Estimates only: a machine-learned model predicted what each named method would give, and no value below is a calculation or measurement. Some random noise has been added.

In the case of the Fe interstitial at the buried interface of Ag-covered Ge(111) (remark: an idealized interface), the segregation energy (minimum dopant energy over interface sites minus its energy within the semiconductor) from estimated r2SCAN is -1.4 eV.
Within estimated HSE06, the total vacancy-dopant binding energy for a dopant-vacancy complex of composition SiBe2V in germanium (remark: all defects neutral) comes to 1.4 eV.
With estimated r2SCAN+rVV10, the relaxed separation energy per unit area for Sb(0001) in contact with Zr-ended ZrB2(0001) (aluminium diboride structure) across an interface containing an amount of H equivalent to 1 ML (remark: this method has passed no lab check, and failed one on pairs that react) is 1.4 J/m².
Note that the estimated HSE06 complex binding energy (sum of the two neutral formation energies minus that of the neutral pair) for substitutional F on the P site paired with the Sb-on-P substitution at nearest-neighbour distance in zinc-blende GaP is 0.3 eV.
Estimated r2SCAN puts the segregation energy for one Al atom in place of a host Si atom at an interface site in the Hf4CuSi4/Si(001) stack (remark: an idealized interface) at -1.5 eV.
The segregation energy (negative when the best interface site is more stable than a site inside the semiconductor) that estimated r2SCAN assigns to Be on the Si sublattice at the interface that SiGe(110) forms with CoSi (remark: an idealized interface) is -1.08 eV.
With estimated r2SCAN, the work of adhesion (energy per area to part the interface into relaxed surfaces, leaving the impurity where the energy is lower) for Au(111)/rock salt-type NbC(110) with H impurities at 1.1e15 cm⁻² between film and substrate (remark: not checked against measurements) is about 0.8 J/m2.
What does estimated HSE06 give for the neutral-state binding energy of a complex of an extra B atom between lattice sites and substitutional S on the O site at nearest-neighbour separation in TiO2 (I41/amd)? 0.0 eV.
Applied to an extra Nb atom between lattice sites at the boundary between Ge(110) and a film of Ti5Si3 (remark: an idealized interface), estimated r2SCAN gives the segregation energy per atom (most stable interface position minus a position inside the semiconductor) as about -4.2 eV.
As for N substituting for Ge paired with one Pd atom in place of a host Ge atom at nearest-neighbour distance in Ge, the neutral binding energy (referenced to the two isolated neutral defects, positive if pairing is favoured) with estimated HSE06 comes out at 1.9 eV.
The predicted association energy (energy released on pairing, with all species neutral) for P on the Al sublattice in the first coordination shell of P occupying one As site in AlAs (F-43m), using estimated HSE06, is 0.5 eV.
For Ag(111)/NiSi2(111) (fluorite structure) with O at a coverage of 0.86 ML between film and substrate (remark: not checked against measurements), the estimated r2SCAN separation energy per unit area (after relaxation, impurity kept on the side that minimizes the energy) is about 0.29 J/m2.
The pair dissociation energy (energy needed to split the neutral pair into isolated neutral defects) for a defect pair in Si (Fd-3m) with Mo substituting for Si next to Ru occupying one Si site, according to estimated HSE06, is 1.3 eV.
Modelling Nb at an interstitial site next to Li at an interstitial site in crystalline InGaZnO4, with Ga and Zn ordered in rows with estimated HSE06, one finds that the association energy (energy released on pairing, with all species neutral) is about 0.0 eV.
The estimated r2SCAN result for the interfacial work of separation of TiAl(101) in contact with La2SiO5(-101) (X1 oxyorthosilicate structure) across an interface containing C at an areal density of 13.8 nm^-2 (remark: not checked against measurements) is about 1.0 J/m2.
